Predictions of a model fitted to DFT (not first-principles results):

* In24.4B15.6O60 glass: ML-r2SCAN with HSE06's shift (remark: a learned potential made the glass; this method failed a lab check) predicted Tauc optical gap 3.08 eV
* Si24.3Ti9.9Ca2.6O47.4N15.8 glass: ML-r2SCAN with HSE06's shift (remark: a learned potential made the glass; this method failed a lab check) predicted Tauc optical gap 3.78 eV
* Si18Ti10Zr5.3O66.7 glass: ML-r2SCAN with HSE06's shift (remark: a learned potential made the glass; this method failed a lab check) predicted Tauc optical gap 4.62 eV
* Ge34.7O56.8N8.5 glass: ML-r2SCAN with HSE06's shift (remark: a learned potential made the glass; this method failed a lab check) predicted Tauc optical gap 4.07 eV
* indium-germanium-tellurium glass (8 at.% In, 55 at.% Ge and 37 at.% Te): ML-r2SCAN with HSE06's shift (remark: a learned potential made the glass; this method failed a lab check) predicted Tauc optical gap 0.31 eV
* antimony-tellurium-sulfur glass (53 at.% Sb, 7 at.% Te and 40 at.% S): ML-r2SCAN with HSE06's shift (remark: a learned potential made the glass; this method failed a lab check) predicted Tauc optical gap 0.78 eV
* amorphous Zr37Ti37Fe26 oxynitride with 22% N: ML-r2SCAN with HSE06's shift (remark: a learned potential made the glass; this method failed a lab check) predicted Tauc optical gap 3.35 eV
* Nb24Ga6.4O69.6 glass: ML-r2SCAN with HSE06's shift (remark: a learned potential made the glass; this method failed a lab check) predicted Tauc optical gap 4.24 eV
* Ta17.3Al8.9Si5.8O68.1 glass: ML-r2SCAN with HSE06's shift (remark: a learned potential made the glass; this method failed a lab check) predicted Tauc optical gap 4.91 eV
* amorphous Mo46La30Cu24 oxide: ML-r2SCAN with HSE06's shift (remark: a learned potential made the glass; this method failed a lab check) predicted Tauc optical gap 3.97 eV
* arsenic-tellurium-selenium-sulfur glass (11 at.% As, 8 at.% Te, 75 at.% Se and 6 at.% S): ML-r2SCAN with HSE06's shift (remark: a learned potential made the glass; this method failed a lab check) predicted Tauc optical gap 1.30 eV
* P26Zn4.6O69.5 glass: ML-r2SCAN with HSE06's shift (remark: a learned potential made the glass; this method failed a lab check) predicted Tauc optical gap 6.71 eV